amorphous Si81N11O8 at 2.336 g/cm³
functional: ML-r2SCAN+rVV10
remark: a learned potential made the glass
energy of formation from the elements: -0.29 eV atom⁻¹

amorphous Al₂₉.₂B₁₀.₈O₆₀
functional: ML-r2SCAN with HSE06's shift
remark: a learned potential made the glass; this method failed a lab check
predicted Tauc gap: 6.12 eV

AuVWO₆ (space group P2₁/m)
functional: ML-r2SCAN+U
predicted E_gap: 1.24 eV

C₄H₄CuIN₂S (space group P1̄)
functional: ML-HSE
predicted E_gap: 2.54 eV

amorphous Si–Mg–Al–Y–O–N (20.9 at.% Si, 10.1 at.% Mg, 5.2 at.% Al, 4 at.% Y, 47.8 at.% O and 12 at.% N)
functional: ML-r2SCAN+rVV10
remark: a learned potential made the glass
mass density (ρ): 3.10 g/cm3

NiIn(BO₃)₂ (space group P1̄)
functional: ML-r2SCAN+U
B0: 169 GPa

NaSrCaSi₄O₁₀F (space group P2₁2₁2₁)
functional: ML-r²SCAN
B0: 72 GPa

SrZr3N4 (space group Pm-3m)
functional: ML-r2SCAN+rVV10, quasi-harmonic to first order
mean linear thermal expansion coefficient at 300 K from r2SCAN: 8.6 ×10⁻⁶ K⁻¹

Mn15Be12Fe5 (space group P4/mmm), (001) surface
functional: ML-RPBE
Ead of H using RPBE: -0.40 eV

rock-salt KH
functional: ML-r²SCAN
B0: 15.3 GPa

amorphous Si₁₉Ti₁₄.₃O₆₆.₇
functional: ML-r2SCAN+rVV10
remark: a learned potential made the glass
mass density (ρ): 2.74 g/cm3

K₃Ce₂AcSe₆ (space group C2/m)
functional: ML-r2SCAN+rVV10
CBM effective mass: 28 m0